Crystal  Symmetry  Method  CBM effective mass [m_e]
Si5H7N3O2S  P21/c  ML-r2SCAN+rVV10  1.8